- Mg(0001) on Ta2O5(110) (B-type pentoxide structure): ML-r2SCAN+rVV10 with HSE06 band edges electron barrier 0.72 eV
- CuZn(110)/baddeleyite-structured zirconia(−111): ML-r2SCAN+rVV10 with HSE06 band edges electron barrier 1.48 eV
- Zr(0001) on C(111) (diamond structure): ML-r2SCAN+rVV10 with HSE06 band edges electron barrier 3.98 eV
- molybdenum(110)/yttrium orthoaluminate (010): ML-r2SCAN+rVV10 with HSE06 band edges electron barrier 3.52 eV
- silver(111)/magnesium fluoride (110): ML-r2SCAN+rVV10 with HSE06 band edges electron barrier 2.78 eV
- gold(111)/magnesium fluoride (101): ML-r2SCAN+rVV10 with HSE06 band edges electron barrier 3.98 eV
- Pb(111) on ThO2(111) (fluorite structure): ML-r2SCAN+rVV10 with HSE06 band edges electron barrier 2.51 eV
- Au(001) on YOF(0001) (rhombohedral oxyfluoride structure): ML-r2SCAN+rVV10 with HSE06 band edges electron barrier 3.90 eV
- Nb(110) on LaGaO3(120) (orthorhombic perovskite structure): ML-r2SCAN+rVV10 with HSE06 band edges electron barrier 1.74 eV
- CuPd(110)/lanthanum indate (001): ML-r2SCAN+rVV10 with HSE06 band edges electron barrier 1.98 eV
- indium(101)/yttrium fluoride (001): ML-r2SCAN+rVV10 with HSE06 band edges electron barrier 3.93 eV
- titanium aluminide (101)/corundum-structured indium oxide (0001): ML-r2SCAN+rVV10 with HSE06 band edges electron barrier -0.74 eV